Approximate values from a learned model for materials that may not exist (not first-principles results).

| Crystal | Symmetry | Theory | Remark | Result |
|---|---|---|---|---|
| ordered Ba0.5Ca0.5Br2 | Pnna, #52 | ML-r2SCAN+rVV10 and r2SCAN | - | hole Fröhlich coupling constant 7 |
| KNaPo | Pnma, #62 | ML-r2SCAN+rVV10 and r2SCAN | - | mean polar LO phonon energy 16 meV |
| La2YTl9Si10O30 | R3m, #160 | ML-r2SCAN shifted to the HSE06 gap | - | Abbe coefficient 26 |
| LaAu2GaGe | P4/nmm | ML-r2SCAN meta-GGA | - | elastic anisotropy (universal index) 0.4 |
| Pd5Cu2Te5 | C2/m, #12 | ML-r2SCAN meta-GGA | - | reflectance (λ = 633 nm) 61 % |
| Sr3Mg2Sn7 | R-3m, #166 | ML-r2SCAN meta-GGA | - | reflectance (λ = 650 nm) 64 % |
| L12 NbRh3(111) contact to rhombohedral KDyS2(10-14) | - | ML-r2SCAN+rVV10 with HSE06 band edges | this method failed a lab check; 4f levels left out | ΦBp 2.4 eV |
| Ca4Ni5Sn2As4Au | C2/c, #15 | ML-r2SCAN meta-GGA | - | maximum plasma energy ħω_p 3.5 eV |
| Cs3Li6La2BO9 | Pmmn, #59 | ML-r2SCAN meta-GGA | - | total IR intensity 11964 km/mol |
| CsC4O3N2H4Br | P-1 | ML-r2SCAN meta-GGA | - | stiffness coefficient c66 7 GPa |
| Ca4RhSbO8 | Cmmm | ML-r2SCAN meta-GGA | - | θD (from mean phonon frequency) 644 K |
| InAu2ZnSi | I-4m2, #119 | ML-r2SCAN meta-GGA | - | reflectance (λ = 550 nm) 64 % |
| Mg10Zn4Sn8Pt | P3m1, #156 | ML-r2SCAN meta-GGA | - | absorptive part of the interband relative permittivity at 1.5 eV 21 |
| TiNbMoIr | F-43m, #216 | ML-r2SCAN meta-GGA | - | visible light transmission (VLT) through a 10 nm film 8.3 % |
| NiScB2 | Pmn21 | ML-r2SCAN meta-GGA | - | absorptive part of the interband relative permittivity at 1.25 eV 25 |
| LaNdAl6 | P-6m2, #187 | ML-r2SCAN meta-GGA | - | maximum plasma energy ħω_p 4.5 eV |
| rock-salt NaI(110)/anti-Ruddlesden-Popper Ca4P2O(001) stack | - | ML-r2SCAN+rVV10 | - | potential step due to the interface dipole 0.4 eV |
| V2CrPd | P4/mmm, #123 | ML-r2SCAN meta-GGA | - | spin polarisation at the Fermi level 40 % |
| Sr3NiMn2Al9 | P-3m1, #164 | ML-r2SCAN+U | - | speed of longitudinal sound waves 5.8 km s⁻¹ |
| BiP3O6 | P31c, #159 | ML-r2SCAN+rVV10 and r2SCAN | - | m*_pol (electron) 2.6 m_e |
| NaSrUN3 | P21/m | ML-r2SCAN meta-GGA | - | conduction-band density-of-states effective mass 9 m_e |
| Ta2AsS6 | C2/m, #12 | ML-r2SCAN+rVV10 | - | D(EF) 0.28 per eV per atom |
| Ba2Ga16Ge7O40 | P1, #1 | ML-r2SCAN meta-GGA | - | maximum thickness-shear-mode (TSM) coupling coefficient k² 2 % |
| Sc2IrPdIn4 | Amm2, #38 | ML-r2SCAN meta-GGA | - | electronic density of states at the Fermi level N(EF) 0.51 per eV per atom |